Surrogate-model predictions

{"compound": "β-gallium oxide", "space_group": "C2/m, No. 12", "system": "gallium–titanium defect pair (Ga_{O}–Ti_{Ga})", "method": "surrogate HSE06", "remark": "shallow levels aren't counted", "transition level above valence band (+6/+4) [eV]": 1.33}
{"compound": "β-silicon nitride", "space_group": "P63/m, No. 176", "system": "silicon–manganese defect pair (Si_{N}–Mn_{i})", "method": "ML-predicted HSE06", "remark": "shallow levels aren't counted", "transition level above valence band (+4/+3) [eV]": 0.03}
{"compound": "monoclinic zirconia", "system": "gallium–carbon defect pair (Ga_{Zr}–C_{i})", "method": "estimated HSE06", "remark": "shallow levels aren't counted", "transition level above valence band (0/-1) [eV]": 3.44}
{"compound": "monoclinic hafnium oxide", "space_group": "P21/c, No. 14", "system": "scandium–tantalum defect pair (Sc_{Hf}–Ta_{Hf})", "method": "estimated HSE06", "remark": "shallow levels aren't counted", "transition level above valence band (-1/-2) [eV]": 5.39}
{"compound": "4H-SiC", "space_group": "P63mc", "system": "Sn on Si's site next to interstitial O", "method": "ML-predicted HSE06", "remark": "shallow levels aren't counted", "transition level above valence band (+1/0) [eV]": 0.39}